Surrogate-model predictions for real and hypothetical materials (not simulated directly).

NdSe(100) grown on AlGaAs$_2$(112) [zincblende (110)] | ML-r²SCAN+rVV10 (remark: this method failed a lab check) | work of interfacial separation: 1.04 J/m²
ZrN(100) grown on TiNiSn(110) | ML-r²SCAN+rVV10 (remark: this method failed a lab check) | work of interfacial separation: 2.24 J/m²
P6/mmm TaB2(10-12) on R-3m SrCN2(01-12) | ML-r²SCAN+rVV10 (remark: this method failed a lab check) | work of interfacial separation: 1.40 J/m²
R-3m RbDyS2(11-20) on Pnma SrNbO3(010) | ML-r²SCAN+rVV10 (remark: this method failed a lab check) | work of interfacial separation: 1.30 J/m²
Rh(111) grown on Si$_2$CN$_4$(100) | ML-r²SCAN+rVV10 (remark: this method failed a lab check) | work of interfacial separation: 1.87 J/m²
SrPd$_5$(10$\bar{1}$0) grown on NiAs(10$\bar{1}$1), coincidence cell 3 | ML-r²SCAN+rVV10 (remark: this method failed a lab check) | work of interfacial separation: 2.91 J/m²
InNbO$_4$(110) grown on MgF$_2$(101) | ML-r²SCAN+rVV10 (remark: this method failed a lab check) | work of interfacial separation: 1.04 J/m²
ScNiSb(110) grown on CuGaSe$_2$(110) | ML-r²SCAN+rVV10 (remark: this method failed a lab check) | work of interfacial separation: 1.35 J/m²